Surrogate-model predictions for real and hypothetical materials.

[ML-DD-RSH-CAM] CaLaGa₃S₇ (P2₁, No. 4), fluorine at the sulfur position (FS) (remark: further charges may be stable): trap level E_t − E_v (+/0) = 2.83 eV
[ML-r2SCAN+rVV10 with HSE06 band edges] Sr₆SeO₅ (C2/m, No. 12), selenium vacancy (VSe) (remark: further charges may be stable): trap level E_t − E_v (+/0) = 3.21 eV
[ML-HSE06] SrCaAgSb (F4̄3m, No. 216), silver-on-strontium antisite defect (AgSr) (remark: further charges may be stable): trap level E_t − E_v (+/0) = 0.01 eV
[ML-HSE06] MgZn2S3 (Imm2), Al on Mg's site (remark: further charges may be stable): trap level E_t − E_v (+/0) = 3.66 eV
[ML-HSE06] LaCuOS (P4/nmm), V on La's site (remark: further charges may be stable): trap level E_t − E_v (+/0) = 0.26 eV
[ML-HSE06] magnesium metavanadate (C2/m, No. 12), silver in an interstitial position (Agᵢ) (remark: further charges may be stable): trap level E_t − E_v (+/0) = 3.05 eV
[ML-DD-RSH-CAM] Ag₂AlGaO₄ (P3̄m1, No. 164), oxygen vacancy (VO) (remark: further charges may be stable): trap level E_t − E_v (+/0) = 1.99 eV
[ML-r2SCAN with HSE06 band edges] Be₂SnGeN₄ (I4̄, No. 82), germanium-on-beryllium antisite defect (GeBe) (remark: further charges may be stable): trap level E_t − E_v (+/0) = 3.01 eV
[ML-HSE06] zinc gallate (Imma, No. 74), silicon at the gallium position (SiGa) (remark: further charges may be stable): trap level E_t − E_v (+/0) = 3.35 eV
[ML-r2SCAN with HSE06 band edges] HgBeS2 (#33), scandium-on-mercury substitution (remark: further charges may be stable): trap level E_t − E_v (+/0) = 2.39 eV
[ML-HSE06] Rb₄PaU₃S₁₂ (Im3̄m, No. 229), protactinium vacancy (VPa) (remark: further charges may be stable): trap level E_t − E_v (+/0) = 0.68 eV
[ML-r2SCAN with HSE06 band edges] Ag₂ZnGeSe₄ (I4, No. 79), aluminum at the zinc position (AlZn) (remark: further charges may be stable): trap level E_t − E_v (+/0) = 1.06 eV
[ML-HSE06] SrGa₄O₇ (Pmn2₁, No. 31), silicon at the gallium position (SiGa) (remark: further charges may be stable): trap level E_t − E_v (+/0) = 4.59 eV
[ML-DD-RSH-CAM] HfAlTlSiO7 (Cmcm), O vacancy (remark: further charges may be stable): trap level E_t − E_v (+/0) = 3.47 eV
[ML-r2SCAN with HSE06 band edges] Fe2S3 (I41/amd), interstitial Fe (remark: further charges may be stable): trap level E_t − E_v (+/0) = 1.17 eV
[ML-HSE06] Sr₂PtO₄ (Pbam, No. 55), chlorine at the oxygen position (ClO) (remark: further charges may be stable): trap level E_t − E_v (+/0) = 1.40 eV
[ML-HSE06] Sr₂VN₃ (C2/c, No. 15), oxygen at the nitrogen position (O_N) (remark: further charges may be stable): trap level E_t − E_v (+/0) = 2.16 eV
[ML-r2SCAN with HSE06 band edges] Mg₂GeS₄ (Pnma, No. 62), germanium-on-magnesium antisite defect (GeMg) (remark: further charges may be stable): trap level E_t − E_v (+/0) = 1.31 eV
[ML-DD-RSH-CAM] KCaF3 (Pnma), O on F's site (remark: further charges may be stable): trap level E_t − E_v (+/0) = 4.61 eV
[ML-r2SCAN with HSE06 band edges] Sr3W2O9 (C2/c), interstitial H (remark: further charges may be stable): trap level E_t − E_v (+/0) = 3.72 eV
[ML-r2SCAN with HSE06 band edges] LaNO₄ (P2₁/c, No. 14), interstitial oxygen (Oᵢ) (remark: further charges may be stable): trap level E_t − E_v (+/0) = 1.38 eV
[ML-HSE06] Zn₇P₁₀ (Fdd2, No. 43), sulfur at the phosphorus position (SP) (remark: further charges may be stable): trap level E_t − E_v (+/0) = 2.10 eV
[ML-HSE06] cadmium silicon phosphide (I4̄2d, No. 122), interstitial phosphorus (Pᵢ) (remark: further charges may be stable): trap level E_t − E_v (+/0) = 0.97 eV
[ML-r2SCAN with HSE06 band edges] SbGaIr₂S₆ (P2₁/m, No. 11), iridium-on-gallium antisite defect (IrGa) (remark: further charges may be stable): trap level E_t − E_v (+/0) = 0.32 eV
[ML-r2SCAN with HSE06 band edges] scandium oxyorthosilicate (Pnma, No. 62), interstitial oxygen (Oᵢ) (remark: further charges may be stable): trap level E_t − E_v (+/0) = 1.24 eV
[ML-DD-RSH-CAM] BaCu₂O₂ (I4₁/amd, No. 141), sodium at the barium position (NaBa) (remark: further charges may be stable): trap level E_t − E_v (+/0) = 0.30 eV
[ML-r2SCAN with HSE06 band edges] hafnium titanate (P1̄, No. 2), oxygen vacancy (VO) (remark: further charges may be stable): trap level E_t − E_v (+/0) = 3.99 eV
[ML-PBE0] Tl₈HfMo₆O₂₄ (C2/m, No. 12), oxygen vacancy (VO) (remark: further charges may be stable): trap level E_t − E_v (+/0) = 3.31 eV
[ML-HSE06] WS2 (R3m), Ir on S's site (remark: further charges may be stable): trap level E_t − E_v (+/0) = 0.12 eV
[ML-r2SCAN with HSE06 band edges] HfMg₈Ti₇As₁₂P₄ (P2₁, No. 4), arsenic vacancy (VAs) (remark: further charges may be stable): trap level E_t − E_v (+/0) = 0.70 eV
[ML-r2SCAN with HSE06 band edges] Sr₂ZnS₃ (Pnma, No. 62), lithium at the strontium position (LiSr) (remark: further charges may be stable): trap level E_t − E_v (+/0) = 0.41 eV
[ML-HSE06] Cu₆VNbSe₈ (F4̄3m, No. 216), tungsten at the niobium position (W_Nb) (remark: further charges may be stable): trap level E_t − E_v (+/0) = 1.23 eV